{"compound": "Cr2OSe (001)", "space_group": "P2_1/m", "system": "from the bulk band edges", "method": "ML-DFT (r2SCAN)", "ionization energy [eV]": 4.78}
{"compound": "a-(GeO2)0.936(B2O3)0.064", "method": "ML-r2SCAN+rVV10", "remark": "a learned potential made the glass", "Young's modulus [GPa]": 41.5}
{"compound": "SrSO4", "space_group": "Cmcm", "system": "300 K", "method": "ML-DFT (r2SCAN)", "isotopically pure lattice thermal conductivity [W/(m K)]": 3.12}
{"compound": "Ba3ZnPtO6", "space_group": "R-3c", "system": "point defect V_Zn", "method": "ML-hybrid DFT (HSE06)", "remark": "further charges may be stable", "transition level above valence band (0/-1) [eV]": 0.81}
{"compound": "C7H8ClGe", "space_group": "P2_12_12_1", "method": "ML-r2SCAN+rVV10", "hole mass [m_e]": 7.3}
{"compound": "Rh(111)/Ta-terminated tungsten carbide-type TaN(10−12)", "method": "ML-r2SCAN+rVV10", "remark": "this method failed a lab check", "work of separation [J/m²]": 5.23}
{"compound": "Ba2HfS4(001)/WSe2(0001) junction", "method": "ML-r2SCAN+rVV10 with HSE06 band edges", "valence offset (film less substrate) [eV]": -0.04}
{"compound": "Li3AuO2", "space_group": "Ibam", "method": "ML-hybrid DFT (HSE06)", "electronic permittivity": 4.37}